Rough figures, taken from calculations and perturbed at random.

Within the approximate HSE06 approximation, the E_seg (relative to bulk Al₀.₂₅Ga₀.₇₅N) for the Al₀.₂₅Ga₀.₇₅N/GaN(0001) heterostructure with an interfacial N atom replaced by Te (2.85 × 10¹⁴ atoms per square centimeter) takes the value about -0.26 eV.
For the Ev(film) - Ev(substrate) for a rhombohedral BaTiO₃(112̄0)/SnS(100) heterostructure, the approximate r2SCAN+rVV10 with HSE06 band edges value is -2.73 eV.
The change in the band discontinuities ΔEv and ΔEc (Al₀.₂₅Ga₀.₇₅N minus GaN) that approximate HSE06 assigns to the Al₀.₂₅Ga₀.₇₅N/GaN(0001) heterostructure with an interfacial N atom replaced by Te (2.85 × 10¹⁴ atoms per square centimeter) is about 0.09 eV.
Approximate HSE06 max. ETS over solute jumps for Ga migration by the vacancy mechanism in Sc2O3 (Ia-3, bixbyite, on Sc's site, paired with a vacancy of Sc, charge -3): about 2.8 eV.
Approximate HSE06 + SOC puts the Ev(first layer) - Ev(second layer) for the Al₀.₄₃₇₅Ga₀.₅₆₂₅Sb/GaSb interface, (001) orientation, at the in-plane lattice constant of InAs at about -0.08 eV.
